Machine-learning estimates, not calculations

Formula  Method  Remark  W_sep [J/m²]
Al(110)/CaTiO3(010) junction  ML-r2SCAN+rVV10  this method failed a lab check: work of separation  1.43
MgCu2(110)/Mo3Ge(110) junction  ML-r2SCAN+rVV10  -  4.76
P63/mmc Ti3AlC2(0001) on P63mc CuI(10-10)  ML-r2SCAN+rVV10  this method failed a lab check: work of separation  2.09
Ir2Si(001)/KZnF3(100) junction  ML-r2SCAN+rVV10  this method failed a lab check: work of separation  0.82
YAg(110)/TbZn(110) junction  ML-r2SCAN+rVV10  -  2.35
Pnma SrCaSi(100) on P41212 TeO2(101)  ML-r2SCAN+rVV10  -  2.22
Sb2Te2Se(0001)/CaIr2P2(10-10) junction  ML-r2SCAN+rVV10  -  0.88
TiSi(210)/Mg(10-10) junction  ML-r2SCAN+rVV10  -  1.88
TiSi2(001) (Fddd)/PtSb(10-10) junction  ML-r2SCAN+rVV10  -  1.6
Ti6O(0001)/LuS(100) junction  ML-r2SCAN+rVV10  -  2.28
hexagonal C(0001)/Ag5SbS4(110) junction  ML-r2SCAN+rVV10  this method failed a lab check: work of separation  0.3
TiO2(101) (P42/mnm)/KErS2(10-14) junction  ML-r2SCAN+rVV10  -  0.65
Fm-3m Co2MnGa(110) on P213 PdGa(110)  ML-r2SCAN+rVV10  -  3.26
hexagonal BN(0001)/P(010) junction  ML-r2SCAN+rVV10  -  0.33
ThS2(100)/InPO4(010) junction  ML-r2SCAN+rVV10  -  0.97
I4/mcm Hf2Si(001) on P42/m PdS(001)  ML-r2SCAN+rVV10  this method failed a lab check: work of separation  4.25